Task: estimate the ML-r2SCAN+rVV10 result for the (010) surface of triclinic SnGe3Pd8S48 (space group P1).
Answer: specific surface energy 0.18 J m-2

Task: estimate the ML-DFT-r2SCAN result for Cu3S2 (space group Cm).
Answer: estimated band gap 0.00 eV